Wherever a method is named below, the value is a machine-learned estimate of what it would give, not a calculation or measurement. Some random noise has been added.

In this work, the neutral binding energy (referenced to the two isolated neutral defects, positive if pairing is favoured) for the Cu_Ge substitutional defect paired with substitutional H on the Si site at nearest-neighbour distance in SiGe, ordered as zinc blende (the real alloy is random) at the ML-estimated HSE06 level is about 0.9 eV.
The ML-estimated HSE06 number for the pair dissociation energy (energy needed to split the neutral pair into isolated neutral defects) of interstitial Ni and a single Mn interstitial side by side in silicon is about 1.11 eV.
The ML-estimated HSE06 value of the binding energy (drop in energy from two distant neutral defects to one neutral pair) for F substituting for Ge paired with the V_Ge defect at nearest-neighbour distance in SiGe (F-43m) is about 2.05 eV.
Modelling a pair of adjacent defects in SiGe, ordered as zinc blende (the real alloy is random) comprising Co at an interstitial site and Nb at a site normally held by Si with ML-estimated HSE06, one finds that the binding energy (separated minus paired, all defects neutral) is 1.57 eV.
For a defect pair in Si (Fd-3m) with the Ti_Si substitutional defect next to the Mo_i defect, the pair stabilization energy (energy saved by combining two neutral defects into a neutral complex) at the ML-estimated HSE06 level of theory is about 1.7 eV.
For Ru at a site normally held by Si paired with substitutional Mo on the Si site at nearest-neighbour distance in Si (Fd-3m), we find the ML-estimated HSE06 pair stabilization energy (energy saved by combining two neutral defects into a neutral complex) to be 0.9 eV.
Next is Sc on the Si sublattice and a single C atom replacing Si on neighbouring sites in SiGe, ordered as zinc blende (the real alloy is random), where ML-estimated HSE06 puts the complex binding energy (sum of the two neutral formation energies minus that of the neutral pair) at 0.0 eV.
